## MnAlCl$_6$ (manganese aluminum chloride) (P1)
ML-r2SCAN+rVV10 results
splitting between the lowest CB and the next like-spin CB: 3.23 eV

## Immm Rb2PtS2(011) on I41/amd HfSiO4(110)
ML-r2SCAN+rVV10 with HSE06 band edges results
conduction band offset E$_c$(Rb$_2$PtS$_2$) − E$_c$(HfSiO$_4$): 0.13 eV